Machine-learning estimates, not calculations

Task: estimate the ML-predicted HSE06 result for a complex of a lithium atom occupying a hafnium site and a nitrogen atom occupying an oxygen site in polar orthorhombic HfO2 (remark: shallow levels aren't counted).
Answer: +4/+2 thermodynamic level below the CBM 4.72 eV